Approximate values: calculated results with some random noise added.

For the 2D heterostructure SnSb$_2$Te$_4$/Sb$_2$Te$_2$Se (remark: this method failed a lab check: barrier for holes), the valence band offset of the bottom layer with respect to the top layer at the approximate r²SCAN+rVV10 with HSE06 band edges level of theory is -0.3 eV.
For the 2D heterostructure MgI$_2$/WSe$_2$ (remark: this method failed a lab check: barrier for holes), the approximate r²SCAN+rVV10 with HSE06 band edges valence band offset of the bottom layer with respect to the top layer is about 1.32 eV.
What does approximate r²SCAN+rVV10 with HSE06 band edges give for the valence band offset of the bottom layer with respect to the top layer of the 2D heterostructure PtSe$_2$/SnS (remark: this method failed a lab check: barrier for holes)? 0.26 eV.
The valence band offset of the bottom layer with respect to the top layer obtained with approximate r²SCAN+rVV10 with HSE06 band edges for MoSi2N4 on PtTe2 (remark: this method failed a lab check: barrier for holes) is 1.23 eV.
The valence band offset of the bottom layer with respect to the top layer for SnS2 on ZrNCl (remark: this method failed a lab check: barrier for holes), according to approximate r²SCAN+rVV10 with HSE06 band edges, is -0.12 eV.
The predicted valence band offset of the bottom layer with respect to the top layer for the 2D heterostructure CF/MoTe$_2$ (remark: this method failed a lab check: barrier for holes), using approximate r²SCAN+rVV10 with HSE06 band edges, is 3.3 eV.
In the approximate r²SCAN+rVV10 with HSE06 band edges description of the 2D heterostructure BiClTe/In2Se3-tet (remark: this method failed a lab check: barrier for holes), the valence band offset of the bottom layer with respect to the top layer is 1.1 eV.
